Surrogate-model predictions

Crystal	Space group	Case	Theory	Remark	Result
theta-Al2O3	C2/m	Cu_{Al}-Cd_{Al} complex	ML-predicted HSE06	-	pairing energy (neutral pair from neutral constituents, energy cost of separating the pair) 0.42 eV
rutile SnO2	P42/mnm	Li_{i}-N_{O} complex	ML-estimated HSE06	shallow levels aren't counted	trap level Et − Ev (+5/+1) 0.5 eV
4H-SiC	-	H_{i}-Cu_{i} complex	surrogate HSE06	-	pairing energy (Cu_{i}^{+1} + H_{i}^{+1} -> (Cu_{i}–H_{i})^{+2}, energy cost of separating the pair) -0.07 eV
HfZrO4	Pc	Ge on Hf's site next to a vacancy of O, an ordered alloy	ML-estimated HSE06	-	pairing energy (Ge_{Hf}^{-1} + V_{O}^{0} -> (Ge_{Hf}–V_{O})^{-1}, energy cost of separating the pair) 1.72 eV
bixbyite In2O3	Ia-3	Fe_{In}-C_{O} complex	ML-predicted HSE06	-	pairing energy (neutral pair from neutral constituents, energy cost of separating the pair) 2.06 eV
β-Ga2O3	C2/m	Ge on Ga's site next to interstitial Mn	ML-predicted HSE06	-	pairing energy (Ge_{Ga}^{+1} + Mn_{i}^{+3} -> (Ge_{Ga}–Mn_{i})^{+4}, energy cost of separating the pair) -1.12 eV
zinc-blende AlAs	F-43m	Mo on Al's site next to interstitial H	ML-HSE06	-	pairing energy (neutral pair from neutral constituents, energy cost of separating the pair) 1.68 eV
diamond cubic Si	Fd-3m	Li_{i}-Li_{i} complex	ML-HSE06	-	pairing energy (neutral pair from neutral constituents, energy cost of separating the pair) -0.03 eV